Machine-learning estimates for known or invented materials (not calculations).

Task: estimate the ML-r²SCAN result for Mg2ReWN4 (I4/mmm).
Answer: estimated bandgap energy 0.00 eV

Q: What does an ML model of the study of a defect (r²SCAN, against HSE06's band edges, with one trapped carrier's self-interaction removed) give for a vacant oxygen site in NbO(PO4) (Pnma) (remark: further charges may be stable)?
A: The defect formation energy E_f (EF at midgap, most favorable chemical potentials) is -0.85 eV.

Q: What does ML-r²SCAN, quasi-harmonic to first order give for BaAcCuO2(BO3) (P4bm)?
A: The mean linear thermal expansion coefficient at room temperature from r2SCAN is 12.1 ppm/K.

Q: What does ML-r²SCAN give for Yb6NbIr2Au (R3)?
A: The estimated bandgap energy is 0.00 eV.

Q: What does ML-HSE06 + SOC give for the HgMgTe (6.25% Hg)/InAlSb (56.25% In) heterojunction on CdTe(001) (remark: this method failed a lab check)?
A: The ΔEc (In0.5625Al0.4375Sb relative to Hg0.0625Mg0.9375Te) is -0.68 eV.

Q: What does ML-r²SCAN give for a Gd2MgCo2(010) slab (Cmmm)?
A: The surface energy γ is 0.86 J/m^2.

Task: estimate the ML-r²SCAN+rVV10 with HSE06 band edges result for orthorhombic AuSn4(110) deposited on SiO2(001) (P4_32_12) (remark: this method failed a lab check).
Answer: n-type Schottky barrier 3.50 eV

Task: estimate the ML-r²SCAN result for the (01-13) surface of Ba3SrRe2N6 (P-3m1).
Answer: IP 2.72 eV

Q: What does ML-r²SCAN+rVV10 give for the Mg(10-10)–ML α-In2Se3 (octahedral In down) interface?
A: The unrelaxed interfacial cleavage energy is 2.40 J/m^2.

Task: estimate the ML-r²SCAN result for a KNaBr2F12(001) slab (Pnma).
Answer: IP 8.97 eV

Q: What does ML-r²SCAN give for La2ZnSi (Amm2)?
A: The estimated bandgap energy is 0.00 eV.

Task: estimate the ML-HSE result for a Rb3MgTiBr9(11-20) slab (P3m1) (from the bulk band edges).
Answer: IP 7.21 eV

Task: estimate the ML-r²SCAN result for LaPd2Sb2 (P4/nmm).
Answer: bare plasma frequency ωpl 3.77 eV

Task: estimate the ML-r²SCAN+rVV10 and HSE06 result for C8H12Cd2O11 (P-1).
Answer: static k value 5.11

Task: estimate the ML model of a dielectric-dependent hybrid + SOC result for the β-(Al0.625Ga0.375)2O3/β-Al0.5In0.25Ga1.25O3 heterojunction on β-Al1.5In0.25Ga0.25O3(−201) (remark: this method failed a lab check).
Answer: ΔEv (β-Al1.25Ga0.75O3 relative to β-Al0.5In0.25Ga1.25O3) -0.50 eV

Task: estimate the ML-r²SCAN and r²SCAN+rVV10 result for Cu3Zn2AsO6 (R-3c).
Answer: high-frequency dielectric constant 5.58

Q: What does ML-r²SCAN give for the (100) surface of BiSbSe4 (C2/c)?
A: The IP is 5.56 eV.

Task: estimate the ML-r²SCAN+rVV10 with HSE06 band edges result for F-43m Li2AgSb(110) on I-42d CuAlS2(110).
Answer: ΔEv (Li2AgSb relative to CuAlS2) 1.92 eV

Q: What does ML-r²SCAN give for Y3Mg3RhCuGa (P-6c2)?
A: The bare plasma frequency ωpl is 3.49 eV.

Task: estimate the ML-r²SCAN result for an amorphous SiO2/HfO2 gate stack with GeO_x dipole layer (remark: a learned potential made the glass; this method failed a lab check; the HfO2 is largely crystalline).
Answer: Vt shift -0.060 V

Q: What does ML-r²SCAN+rVV10 give for Fr2GeCl4 (I4/mmm)?
A: The mh is 0.200 mₑ.

Task: estimate the ML-r²SCAN with HSE06 band edges result for a vacant tantalum site in KTa(PO4)2 (P-3) (at the chemical potential limit most favorable to the defect) (remark: further charges may be stable).
Answer: E_form (EF at midgap) 6.55 eV

Q: What does ML-r²SCAN give for the (321) surface of Bi12ZnO20 (I23)?
A: The surface energy γ is 0.48 J/m^2.

Q: What does ML-r²SCAN+rVV10 give for amorphous Lu12Ge5Se83 (remark: a learned potential made the glass)?
A: The per-atom formation energy is -0.33 eV/atom.